Estimates, from a fitted model

For each compound: ML-estimated elastic constant c13 [GPa]; ML-estimated bulk modulus [GPa]; ML-estimated shear modulus [GPa]; ML-estimated thermal conductivity [W/(m K)]; ML-estimated formation enthalpy [eV/atom]
Pd2CeSb2 is 76 82 29.6 11 -0.9
B2Mo5As is 200 268 125 22 -0.34
K3Na5H2S3O14 is 25 36.0 18.3 1.1 -2.0
TlTi is 63 89 47.7 19 -0.06